Surrogate-model predictions

Crystal & Symmetry & System & Functional & Remark & Result \\
\hline
HfO2 (hafnium(IV) oxide) & Pca2_1 & tantalum-lutetium pair (TaHf–LuHf) & estimated HSE06 hybrid DFT & shallow levels aren't counted & ε(3-/2-) − E_v 5.38 eV \\
4H-SiC & P63mc & W on C's site next to interstitial O & surrogate HSE06 hybrid DFT & - & binding energy E_b ((W_C-O_i)′ from W_C^{•} + O_i′′, positive = bound) 2.01 eV \\
θ-Al2O3 & C2/m & S on O's site next to Sr on Al's site & surrogate HSE06 hybrid DFT & - & binding energy E_b ((S_O-Sr_Al)^{×} from S_O^{•} + Sr_Al′, positive = bound) 1.25 eV \\